## amorphous S57Y43 oxide
ML-HSE06 results
remark: a learned potential made the glass
estimated E_g (with band tails): 5.68 eV

## amorphous S78Y22 oxide
ML-r²SCAN results
remark: a learned potential made the glass
estimated E_g (with band tails): 4.38 eV